Task: estimate the ML-r2SCAN meta-GGA result for Fe2 Ga1 Hf2 (space group Cmmm).
Answer: imaginary part of the dielectric constant due to interband transitions at 2 eV 21

Q: What does ML-r2SCAN+rVV10 give for Ca2 Cu1 Ru1 (space group R3m)?
A: The imaginary part of the dielectric constant due to interband transitions at 2 eV is 13.

Q: What does ML-r2SCAN meta-GGA give for Cu1 Pd9 Sn2 (space group P4/mmm)?
A: The imaginary part of the dielectric constant due to interband transitions at 2 eV is 23.

Q: What does ML-r2SCAN meta-GGA give for Cr1 Hf1 Pd2 Si3 W31 (space group Pmc21)?
A: The imaginary part of the dielectric constant due to interband transitions at 2 eV is 27.

Q: What does ML-r2SCAN meta-GGA give for Cu3 Gd8 Sn2 Ta1 Zn8 (space group P-4)?
A: The imaginary part of the dielectric constant due to interband transitions at 2 eV is 18.

Q: What does ML-r2SCAN+rVV10 give for Se3 Si1 Te4 Y8 (space group R-3m)?
A: The imaginary part of the dielectric constant due to interband transitions at 2 eV is 5.6.

Task: estimate the ML-r2SCAN meta-GGA result for Zr4ZnAlN2 (space group R-3m).
Answer: imaginary part of the dielectric constant due to interband transitions at 2 eV 21

Task: estimate the ML-r2SCAN meta-GGA result for Co2 Mn1 Ni3 (space group P-62m).
Answer: imaginary part of the dielectric constant due to interband transitions at 2 eV 25

Task: estimate the ML-r2SCAN meta-GGA result for ordered Ba0.1875Sr0.8125 (space group Amm2).
Answer: imaginary part of the dielectric constant due to interband transitions at 2 eV 5.9

Q: What does ML-r2SCAN meta-GGA give for As1 In1 Mg1 (space group Pnma)?
A: The imaginary part of the dielectric constant due to interband transitions at 2 eV is 21.

Q: What does ML-r2SCAN meta-GGA give for Mo1 P2 Zr1 (space group Imm2)?
A: The imaginary part of the dielectric constant due to interband transitions at 2 eV is 21.

Task: estimate the ML-r2SCAN meta-GGA result for Co7 Ga6 Y4 (space group Im-3m).
Answer: imaginary part of the dielectric constant due to interband transitions at 2 eV 22